Surrogate-model predictions

| crystal | method | ideal work of separation [J/m2] |
|---|---|---|
| cubic magnesium germanide (111) on top of tetragonal tin monoxide (001) | surrogate r2SCAN+rVV10 | 0.49 |